Estimates, from a fitted model

# ML-estimated band gap [electron-volts]; ML-estimated shear modulus μ [GPa]; ML-estimated compression modulus [gigapascals]; ML-estimated volume per atom [Å³]
BaNa2Yb2SiO7: 3.9, 50.0, 96, 13.76
Zn0.98Be0.02Te: 2.3, 23.9, 51, 27.9
Cd3Se2WO10: 4.1, 25.1, 62, 14.18
P4/nmm TbBrO: 5.3, 28.8, 49.2, 20.0
vanadium thallium selenide (V$_{2}$Tl$_{4}$Se$_{11}$): 1.1, 9.4, 23.0, 27.2
Pa-3 Te0.04Sn0.96I4: 1.9, 4.99, 9.0, 45.5
Li4.58Cr0.42TeO6: 2.8, 58, 90, 9.19
SrMoN2: 0.8, 108, 179, 13.24
Cs$_{2}$Sr$_{3}$Mn$_{2}$P$_{6}$O$_{21}$: 4.9, 30.2, 55, 14.75
Sn0.3Ca0.7Se: 1.9, 29.4, 48.3, 26.6
Al$_{0.995}$Si$_{0.005}$Se: 2.3, 18.1, 29.8, 24.3
europium yttrium indium sulfide (Eu$_{2}$YInS$_{5}$): 1.8, 28.9, 59, 24.2
scandium manganese oxide (Sc$_{2}$MnO$_{4}$): 4.1, 67, 172, 12.14
NbBr$_{0.2}$I$_{3.8}$: 0.9, 8.8, 15.5, 36.4
Tl2Hg3Se3.8S0.2: 1.5, 10.3, 24.9, 27.4
LiGdSe2: 2.7, 25.2, 42.5, 23.7